{"compound": "BaO", "space_group": "Pm-3m", "system": "(110) surface", "method": "ML-r2SCAN+rVV10", "E_surf [J/m²]": 0.65}
{"compound": "(100) alpha-CoSn3 surface", "method": "ML-r²SCAN", "E_surf [J/m²]": 0.56}
{"compound": "(001) La3PbRu surface", "space_group": "Pnma", "method": "ML-r²SCAN", "E_surf [J/m²]": 0.76}
{"compound": "(100) As3InNa6 surface", "space_group": "P2_1/c", "method": "ML-r2SCAN+rVV10", "E_surf [J/m²]": 0.45}
{"compound": "(311) CrMgZn4 surface", "space_group": "F-43m", "method": "ML-r²SCAN", "E_surf [J/m²]": 1.19}
{"compound": "(11-1) Ca2O6TaTm surface", "space_group": "P2_1/c", "method": "ML-r²SCAN", "E_surf [J/m²]": 1.34}
{"compound": "Li15TcO16Se4S8", "space_group": "C2/m", "system": "(100) surface", "method": "ML-r²SCAN", "E_surf [J/m²]": 0.25}
{"compound": "(011) AsCuTe surface", "space_group": "Pnma", "method": "ML-GGA-PBEsol", "E_surf [J/m²]": 0.41}
{"compound": "(10-10) CrNaTe2 surface", "space_group": "P6_3mc", "method": "ML-r²SCAN", "E_surf [J/m²]": 0.45}
{"compound": "(10-10) GeH3K surface", "space_group": "R3m", "method": "ML-r2SCAN+rVV10", "E_surf [J/m²]": 0.23}
{"compound": "Ni5InAl4", "space_group": "P4/mmm", "system": "(110) surface", "method": "ML-r²SCAN", "E_surf [J/m²]": 1.54}
{"compound": "Ba5Na8Sn2Bi7", "space_group": "P4/mmm", "system": "(212) surface", "method": "ML-r²SCAN", "E_surf [J/m²]": 0.44}